# Output of a DFT surrogate for materials that may not exist

Calculations on amorphous HfAlOxNy (Hf:Al = 86:14, O:N = 50:50) with ML-r2SCAN+rVV10 (remark: a learned potential made the glass) yield a formation energy per atom (E_form) of -2.6 eV/atom.